Surrogate-model predictions

Cu3Au(111) deposited on wolframite-type ZnWO4(010) by ML-predicted r2SCAN+rVV10 (remark: this method failed a lab check: a work of adhesion's change between two substrates) → work of separation W_sep 0.8 J m-2
I4/mmm MoSi2(001)/I4/m Ti4O5(100) junction by ML-predicted r2SCAN+rVV10 → work of separation W_sep 2.7 J m-2